Output of a DFT surrogate for materials that may not exist (not simulated directly)

compound, space group, system, functional, result
Mg₂MnVO₄, "P2/m, #10", T = 300 K, ML-r2SCAN+U, median speed (heat carriers) 4.37 km/s
Ba₆Cu₅BiPd₂, "P4̄3m, #215", -, ML-r2SCAN, cohesive energy with spin-orbit coupling 3.28 eV/atom
C₁₀H₈AgMgN₅O₈, "P1̄, #2", -, ML-r2SCAN+rVV10 shifted to the HSE06 gap, birefringence at 589 nm 0.46
Fm-3m Pd(100) on R-3m MoB2(10-14), -, -, ML-r2SCAN+rVV10, contact potential 0.34 eV
Cd₂Ni₃SbO₈, "R3̄m, #166", -, ML-r2SCAN, states at Fermi level 0.218 per eV per atom
cubic Laves phase HfMo₂(100)/cubic BaSnO₃(110) interface, -, -, ML-r2SCAN+rVV10, shortest distance across 1.97 Å
K₄PdAs₂S₈, "P1̄, #2", -, ML-r2SCAN+rVV10 shifted to the HSE06 gap, efficiency of an ideal solar cell 0.5 μm thick by direct absorption 4.2 %
NaKTiS₃, "P2₁/m, #11", -, ML-r2SCAN with spin–orbit coupling, valence spin splitting 0.00 meV